K3Ca2Cl7 [Cmc2_1] | ML-HSE06 | predicted E_gap 6.67 eV
Sr4PCl5 [Immm] | ML-HSE06 | predicted E_gap 2.65 eV
Ta2VN5 [P2_1/c] | ML-HSE06 | predicted E_gap 1.79 eV
Tl3InY2Te2O4 [P3m1] | ML-HSE06 | predicted E_gap 0.66 eV
K2SbP2 [Fmmm] | ML-HSE06 | predicted E_gap 0.78 eV
Na3Li3MnBr8 [R-3m] | ML-HSE06 | predicted E_gap 4.95 eV
La4SiSn8As3Rh4 [C2] | ML-HSE06 | predicted E_gap 0.00 eV
Sr2AlInAg2F12 [C2/m] | ML-HSE06 | predicted E_gap 4.18 eV
Sr6HfTiO10 [C2/m] | ML-HSE06 | predicted E_gap 4.44 eV
(SF3)(AlF4) [P23] | ML-HSE06 | predicted E_gap 7.47 eV
Hf2Ru3Sb2 [R3m] | ML-GW (G₀W₀@r²SCAN) | predicted E_gap 0.81 eV
LaSc(BO3)2 [P-1] | ML-HSE06 | predicted E_gap 6.49 eV